Surrogate-model predictions

Formula & Symmetry & Case & Functional & Remark & Result \\
\hline
rutile GeO2 & - & complex of the Cr_i defect and the P_O substitutional defect at nearest-neighbour separation & ML-estimated HSE06 & - & fixed-charge binding energy (q = 0) 1.1 eV \\
wurtzite GaN & - & C on Ga's site next to Ni on Ga's site & estimated HSE06 & - & binding energy (attraction positive) for C_Ga(+1) + Ni_Ga(-1) → C_Ga–Ni_Ga(0) 0.76 eV \\
diamond cubic Si & Fd-3m & substitutional Pd on the Si site in the first coordination shell of one Ag atom in place of a host Si atom & ML-predicted HSE06 & - & pair binding energy for a Fermi level at the valence band's top 1.34 eV \\
rutile TiO2 & - & As_Ti-V_Ti pair with charge -3 & ML-HSE06 & - & migration energy 1.91 eV \\
monoclinic ZrO2 & - & Ba on Zr's site next to Zn on Zr's site & ML-HSE06 & shallow levels aren't counted & energy of the 0/-2 transition above the valence band top 1.23 eV \\
SiC & No. 186 & interstitial vanadium diffusion, 4H, charge state +1 & ML-DFT-r2SCAN & - & migration barrier 3.09 eV \\
diamond & - & nearest-neighbor pair of an O atom at an interstitial site and Sn at a C site & surrogate HSE06 & shallow levels aren't counted & charge transition level (0/-2) below the conduction band minimum 1.5 eV \\
theta-Al2O3 & C2/m & substitutional Cl on the O site as a nearest neighbour of substitutional As on the Al site & surrogate HSE06 & - & energy gain upon As_Al(-2) + Cl_O(+1) → As_Al–Cl_O(-1) 2.29 eV \\
zinc-blende GaP & - & V_Ga-V_Ga complex & ML-HSE06 & - & stabilization energy of the pair in v_Ga(0) + v_Ga(0) → v_Ga–v_Ga(0) 1.09 eV \\
zinc-blende SiGe & - & missing silicon atom beside zinc substituting for germanium, an ordered alloy & ML-estimated HSE06 & - & binding energy when E_F lies at mid-gap 0.73 eV \\
tetragonal SrTiO3 & - & empty Sr lattice site and substitutional Se on the O site on neighbouring sites & ML-HSE06 & shallow levels aren't counted & transition level above valence band (+2/0) 1.16 eV \\
CaF2 & Fm-3m & Zr migration by the vacancy mechanism, fluorite-type, on Ca's site, paired with a vacancy of Ca, charge 0 & ML-estimated r2SCAN & - & rate-limiting migration barrier 2.86 eV \\
hexagonal La2O3 & - & O interstitial beside Ta in place of one La atom & ML-HSE06 & shallow levels aren't counted & ε(-3/-4) measured down from the conduction band edge 0.01 eV \\
Hf0.5Zr0.5O2 in hafnia's polar orthorhombic form, with Hf and Zr in alternate (001) planes & - & nearest-neighbour configuration of Y at a site normally held by Zr and B on the Zr sublattice & ML-HSE06 & shallow levels aren't counted & location of ε(+1/0) above the valence band edge 0.69 eV \\
cubic BN & - & C on N's site next to interstitial Li & ML-estimated HSE06 & - & binding energy (positive if they attract) (between neutral defects) 5.95 eV \\
zircon-type HfSiO4 & - & Al on Si's site next to Nb on Hf's site & ML-HSE06 & - & binding energy for Al_Si(-1) + Nb_Hf(+1) → Al_Si–Nb_Hf(0) 0.56 eV \\